Machine-learning estimates, not calculations

formula	space group	system	functional	remark	result
4H-SiC	-	interstitial O atom paired with an interstitial Cl atom ($\mathrm{O_{i}}$–$\mathrm{Cl_{i}}$)	ML-predicted HSE	-	binding energy for Fermi level in the middle of the gap (energy cost of separating the pair) 1.21 eV
cubic ZnSe	-	interstitial Cu atom paired with a Hf dopant on a Zn site ($\mathrm{Cu_{i}}$–$\mathrm{Hf_{Zn}}$)	ML-estimated HSE	-	binding energy for Fermi level at the valence band maximum (energy cost of separating the pair) -0.58 eV
monoclinic Ga$_2$O$_3$	-	interstitial C atom paired with an Al dopant on a Ga site ($\mathrm{C_{i}}$–$\mathrm{Al_{Ga}}$)	estimated HSE	-	binding energy for $\mathrm{Al_{Ga}}$[0] + $\mathrm{C_{i}}$[+1] ⇌ ($\mathrm{Al_{Ga}}$-$\mathrm{C_{i}}$)[+1] (energy cost of separating the pair) -0.02 eV
ferroelectric orthorhombic HfO$_2$	-	Hf vacancy defect paired with an Al dopant on a Hf site ($\mathrm{Vac_{Hf}}$–$\mathrm{Al_{Hf}}$)	ML-predicted HSE	shallow levels aren't counted	(0/-1) CTL above the VBM 1.27 eV
alpha-quartz SiO$_2$	P3$_2$21	Sn dopant on a Si site paired with a Li dopant on a Si site ($\mathrm{Sn_{Si}}$–$\mathrm{Li_{Si}}$)	ML-HSE	-	binding energy for $\mathrm{Li_{Si}}$[-1] + $\mathrm{Sn_{Si}}$[0] ⇌ ($\mathrm{Li_{Si}}$-$\mathrm{Sn_{Si}}$)[-1] (energy cost of separating the pair) 1.25 eV
InGaAs2	P-4m2	Pt migration by the interstitial mechanism, ordered zinc-blende, charge 0	estimated HSE	-	migration barrier 0.52 eV
monoclinic ZrO$_2$	P2$_1$/c	Zr-on-O antisite paired with an Ag dopant on a Zr site ($\mathrm{Zr_{O}}$–$\mathrm{Ag_{Zr}}$)	surrogate HSE	shallow levels aren't counted	(-2/-3) CTL above the VBM 4.47 eV
bromellite (BeO)	-	Hf dopant on a Be site paired with a B dopant on a Be site ($\mathrm{Hf_{Be}}$–$\mathrm{B_{Be}}$)	estimated HSE	-	binding energy for Fermi level in the middle of the gap (energy cost of separating the pair) -1.09 eV
C	Fd-3m	Zn migration by the vacancy mechanism, diamond-cubic, on C's site, paired with a vacancy of C, charge -2	surrogate HSE	-	migration barrier 8.26 eV
diamond cubic Si	Fd-3m	interstitial Co next to interstitial Cr	estimated HSE	shallow levels aren't counted	(+2/+1) CTL above the VBM 0.43 eV
cubic ZnTe	F$\bar{4}$3m	diffusion of Zn-site Ta via Zn vacancies, zinc-blende, q = -2	estimated r²SCAN	-	migration barrier 1.57 eV
zinc-blende GaAs	-	interstitial vanadium atom paired with an interstitial N atom	estimated HSE	-	binding energy for Fermi level at the valence band maximum (energy cost of separating the pair) 0.65 eV